Machine-learning estimates for known or invented materials (not calculations).

When a W atom occupying a Nb lattice site (WNb) in CaNb2F12 (P-1, #2) is calculated with ML-DD-RSH-CAM (remark: further charges may be stable), the transition level above valence band (0/-1) is 8.79 eV. We ran ML-r2SCAN with HSE06 band edges on a vacancy on the S sublattice (VS) in BiAsS4 (C2/c, #15) (remark: further charges may be stable) and found that its transition level above valence band (0/-1) is 1.71 eV. When interstitial F (F_i) in Ba3Ga2F12 (Pnnm, #58) is calculated with ML-r2SCAN with HSE06 band edges (remark: further charges may be stable), the transition level above valence band (0/-1) is 2.46 eV. We ran ML-r2SCAN with HSE06 band edges on a Ni atom occupying a Ca lattice site (NiCa) in SrCa3Ge2 (Pmc21, #26) (remark: further charges may be stable) and found that its transition level above valence band (0/-1) is 0.25 eV. When C on Se's site in MnLaGa3Se7 (P21) is calculated with ML-DD-RSH-CAM (remark: further charges may be stable), the transition level above valence band (0/-1) is 1.08 eV. When a vacancy on the Ag sublattice (VAg) in Ag2GaInS4 (I-4, #82) is calculated with ML-r2SCAN with HSE06 band edges (remark: further charges may be stable), the transition level above valence band (0/-1) is 0.09 eV. When an O atom occupying an As lattice site (OAs) in BeZnSn2As4 (I-4, #82) is calculated with ML-r2SCAN with HSE06 band edges (remark: further charges may be stable), the transition level above valence band (0/-1) is 0.31 eV. We ran ML-hybrid DFT (HSE06) on a N atom occupying a Se lattice site (NSe) in GeSeS (P21/c, #14) (remark: further charges may be stable) and found that its transition level above valence band (0/-1) is 0.98 eV.